{"compound": "Na4Li4HfSi6O18", "space_group": "R-3m", "system": "Al_Si", "method": "ML-HSE06 hybrid DFT", "remark": "further charges may be stable", "donor level (+/0) above Ev [eV]": 0.28}
{"compound": "BaSm2PtO5", "space_group": "P4/mbm", "system": "Ni on Pt's site", "method": "ML-HSE06 hybrid DFT", "remark": "further charges may be stable; 4f levels left out", "donor level (+/0) above Ev [eV]": 0.53}
{"compound": "ZnO", "space_group": "P4/nmm", "system": "Nd_Zn", "method": "ML-HSE06 hybrid DFT", "remark": "further charges may be stable; 4f levels left out", "donor level (+/0) above Ev [eV]": 2.30}
{"compound": "Ti3SiO8", "space_group": "C222", "system": "v_Si", "method": "ML-r2SCAN with HSE06 band edges", "remark": "further charges may be stable", "donor level (+/0) above Ev [eV]": 1.23}
{"compound": "BaHfN2", "space_group": "P4/nmm", "system": "Nb on Hf's site", "method": "ML-HSE06 hybrid DFT", "remark": "further charges may be stable", "donor level (+/0) above Ev [eV]": 2.15}
{"compound": "ordered Cd0.5Zn0.5S", "space_group": "R3m", "system": "S_Cd", "method": "ML-r2SCAN+rVV10 with HSE06 band edges", "remark": "further charges may be stable", "donor level (+/0) above Ev [eV]": 0.72}
{"compound": "Sr3Al2As4", "space_group": "C2/c", "system": "Si_Al", "method": "ML-HSE06 hybrid DFT", "remark": "further charges may be stable", "donor level (+/0) above Ev [eV]": 1.50}
{"compound": "Ca2O5", "space_group": "Pmmn", "system": "Si_Ca", "method": "ML-HSE06 hybrid DFT", "remark": "further charges may be stable", "donor level (+/0) above Ev [eV]": 1.62}
{"compound": "Zn3CaO4", "space_group": "Pmn21", "system": "O_i", "method": "ML-r2SCAN with HSE06 band edges", "remark": "further charges may be stable", "donor level (+/0) above Ev [eV]": 0.76}
{"compound": "TiO2", "space_group": "P21/c", "system": "Nb on Ti's site", "method": "ML-PBE0", "remark": "further charges may be stable", "donor level (+/0) above Ev [eV]": 3.35}
{"compound": "HgMnTe3O12", "space_group": "P2", "system": "O_Mn", "method": "ML-r2SCAN with HSE06 band edges", "remark": "further charges may be stable", "donor level (+/0) above Ev [eV]": 1.44}
{"compound": "BaIn2Se4", "space_group": "Fddd", "system": "In on Se's site", "method": "ML-r2SCAN+rVV10 with HSE06 band edges", "remark": "further charges may be stable", "donor level (+/0) above Ev [eV]": 1.93}
{"compound": "BaCo2S3", "space_group": "Cmcm", "system": "Ba_i", "method": "ML-HSE06 hybrid DFT", "remark": "further charges may be stable", "donor level (+/0) above Ev [eV]": 1.90}
{"compound": "YHo3Tm3P3S6", "space_group": "P-42m", "system": "Pr_Y", "method": "ML-HSE06 hybrid DFT", "remark": "further charges may be stable; 4f levels left out", "donor level (+/0) above Ev [eV]": 0.01}
{"compound": "AgSi2As3", "space_group": "Cc", "system": "S_As", "method": "ML-r2SCAN with HSE06 band edges", "remark": "further charges may be stable", "donor level (+/0) above Ev [eV]": 0.56}
{"compound": "Ag2CdSiTeSe3", "space_group": "Cm", "system": "Sr_Ag", "method": "ML-HSE06 hybrid DFT", "remark": "further charges may be stable", "donor level (+/0) above Ev [eV]": 1.17}
{"compound": "ZnSnSbAs", "space_group": "Cc", "system": "Zr_Zn", "method": "ML-r2SCAN+rVV10 with HSE06 band edges", "remark": "further charges may be stable", "donor level (+/0) above Ev [eV]": 0.44}
{"compound": "Ba6Ta2VN9", "space_group": "P63/mmc", "system": "N_i", "method": "ML-r2SCAN with HSE06 band edges", "remark": "further charges may be stable", "donor level (+/0) above Ev [eV]": 0.71}
{"compound": "ordered Ga0.75Al0.25N", "space_group": "Pm", "system": "C_N", "method": "ML-r2SCAN with HSE06 band edges", "remark": "further charges may be stable", "donor level (+/0) above Ev [eV]": 0.49}
{"compound": "La2Hf2O5Se2", "space_group": "R-3", "system": "v_Se", "method": "ML-HSE06 hybrid DFT", "remark": "further charges may be stable", "donor level (+/0) above Ev [eV]": 2.48}
{"compound": "Lu2AlAsO6", "space_group": "R-3c", "system": "Fe_As", "method": "ML-r2SCAN with HSE06 band edges", "remark": "further charges may be stable", "donor level (+/0) above Ev [eV]": 0.84}
{"compound": "ordered Cs1.5Rb0.5Te", "space_group": "P-4m2", "system": "Te_Rb", "method": "ML-DD-RSH-CAM", "remark": "further charges may be stable", "donor level (+/0) above Ev [eV]": 1.50}
{"compound": "MoTe2", "space_group": "R3m", "system": "Re_Mo", "method": "ML-r2SCAN+rVV10 with HSE06 band edges", "remark": "further charges may be stable", "donor level (+/0) above Ev [eV]": 0.93}
{"compound": "Ra2Y(CO3)2F3", "space_group": "Pbcn", "system": "v_O", "method": "ML-r2SCAN with HSE06 band edges", "remark": "further charges may be stable", "donor level (+/0) above Ev [eV]": 2.96}
{"compound": "Rb6Si2O7", "space_group": "Cmcm", "system": "Ge_Si", "method": "ML-HSE06 hybrid DFT", "remark": "further charges may be stable", "donor level (+/0) above Ev [eV]": 0.60}
{"compound": "Pd2BeS3", "space_group": "Imm2", "system": "Ba_Pd", "method": "ML-r2SCAN with HSE06 band edges", "remark": "further charges may be stable", "donor level (+/0) above Ev [eV]": 0.32}
{"compound": "SbScTe3", "space_group": "R3m", "system": "Te on Sb's site", "method": "ML-r2SCAN+rVV10 with HSE06 band edges", "remark": "further charges may be stable", "donor level (+/0) above Ev [eV]": 0.25}
{"compound": "Ba2SiO4", "space_group": "Pnma", "system": "Cl_O", "method": "ML-r2SCAN with HSE06 band edges", "remark": "further charges may be stable", "donor level (+/0) above Ev [eV]": 5.06}
{"compound": "SrZnPF", "space_group": "P4/nmm", "system": "Sn_Zn", "method": "ML-HSE06 hybrid DFT", "remark": "further charges may be stable", "donor level (+/0) above Ev [eV]": 1.10}
{"compound": "MgWO4", "space_group": "C2", "system": "F_O", "method": "ML-DD-RSH-CAM", "remark": "further charges may be stable", "donor level (+/0) above Ev [eV]": 4.43}
{"compound": "SrZnAsF", "space_group": "P4/nmm", "system": "Gd on Zn's site", "method": "ML-r2SCAN with HSE06 band edges", "remark": "further charges may be stable; 4f levels left out", "donor level (+/0) above Ev [eV]": 1.41}
{"compound": "Ac4SbSi2O8Cl", "space_group": "P21/m", "system": "v_O", "method": "ML-DD-RSH-CAM", "remark": "further charges may be stable", "donor level (+/0) above Ev [eV]": 1.50}